La4Zn11InNi3 in P4/nmm by ML-r2SCAN, quasi-harmonic to first order → mean linear thermal expansion coefficient at 300 K from r2SCAN 15 ppm/K